Cr4 In1 Na1 S8(110) surface (space group F-43m, no. 216) by ML-r2SCAN => E_vac − E_VBM 5.18 eV
Cd1 Rb2 Si1(100) surface (space group Cmcm, no. 63) by ML-r2SCAN => E_vac − E_VBM 1.55 eV
Ge1 O8 Pd3(0001) surface (space group R-3m, no. 166) by ML-r2SCAN => E_vac − E_VBM 7.08 eV
F6 Lu1 Tl1(11-23) surface (space group R-3, no. 148) by ML-r2SCAN => E_vac − E_VBM 8.89 eV
Li1 Mn1 Rb1 Se2(110) surface (space group I-4m2, no. 119) by ML-r2SCAN => E_vac − E_VBM 4.19 eV
Cs1 O8 P2 Pa1(0001) surface (space group P-3, no. 147) by ML-r2SCAN => E_vac − E_VBM 5.81 eV
BaErPSe2S3 (space group P-1), (001) surface by ML-r2SCAN+rVV10 (remark: 4f levels left out) => E_vac − E_VBM 5.76 eV
Fe1 O6 Sn1 Ti1(110) surface (space group P42nm, no. 102) by ML-r2SCAN+rVV10 => E_vac − E_VBM 7.18 eV
La2 Mo1 O6(10-13) surface (space group P-3c1, no. 165) by ML-r2SCAN => E_vac − E_VBM 6.21 eV
Cu8 Fe3 Mg1 S16 Si4(100) surface (space group P21/m, no. 11) by ML-r2SCAN => E_vac − E_VBM 5.11 eV
Pb2TeS (space group R-3m), (10-14) surface by ML-r2SCAN+rVV10 => E_vac − E_VBM 4.64 eV
Ga3 P1 Si2(110) surface (space group C2/m, no. 12) by ML-r2SCAN+rVV10 => E_vac − E_VBM 5.00 eV
Ir2 Nb1 Sb2 Y1(0001) surface (space group R3, no. 146) by ML-r2SCAN => E_vac − E_VBM 3.22 eV
Cd3 Sb6 Si1(010) surface (space group Pnn2, no. 34) by ML-r2SCAN+rVV10 => E_vac − E_VBM 4.57 eV
K1 Sb1 Se2(100) surface (space group Fd-3m, no. 227) by ML-r2SCAN+rVV10 => E_vac − E_VBM 4.35 eV
Ca2 Fe1 Mo3 O12(112) surface (space group I41/a, no. 88) by ML-r2SCAN => E_vac − E_VBM 5.20 eV